1. As<sub>11</sub>Se<sub>89</sub> glass: ML-r2SCAN with HSE06's shift (remark: a learned potential made the glass; this method failed a lab check) predicted Tauc gap energy E<sub>T</sub> 1.5 eV
2. TiS<sub>2</sub>(0001) (P-3m1) on TaS<sub>3</sub>(10-2) (P2<sub>1</sub>/m): ML-r2SCAN+rVV10 (remark: this method failed a lab check) separation work 0.3 J m⁻²
3. In<sub>0.375</sub>Ga<sub>0.625</sub>N/In<sub>0.3125</sub>Al<sub>0.1875</sub>Ga<sub>0.5</sub>N, pseudomorphic on Al<sub>0.1875</sub>Ga<sub>0.8125</sub>N(0001): ML-HSE06 with spin–orbit coupling (remark: this method failed a lab check) valence band offset of In<sub>0.375</sub>Ga<sub>0.625</sub>N with respect to In<sub>0.3125</sub>Al<sub>0.1875</sub>Ga<sub>0.5</sub>N 0.2 eV
4. As<sub>43</sub>Ge<sub>9</sub>Se<sub>48</sub> glass: ML-r2SCAN with HSE06's shift (remark: a learned potential made the glass; this method failed a lab check) predicted Tauc gap energy E<sub>T</sub> 1.4 eV
5. P-31m Ta2N(0001) on Pm-3m YMg(110): ML-r2SCAN+rVV10 (remark: this method failed a lab check) separation work 3.4 J m⁻²
6. MgTe (space group P6<sub>3</sub>mc), Te<sub>Mg</sub>: ML-DD-RSH-CAM (remark: further charges may be stable) E(1+/0) - E<sub>VBM</sub> 1.2 eV
7. YTi<sub>2</sub>Si<sub>2</sub>O<sub>5</sub>(11-23) surface (space group R-3m): ML-r²SCAN E<sub>vac</sub> − E<sub>F</sub> 3.5 eV
8. MgSnAs<sub>2</sub> (space group I-42d): ML-DD-r2SCANH with spin-orbit coupling predicted bandgap energy 1.4 eV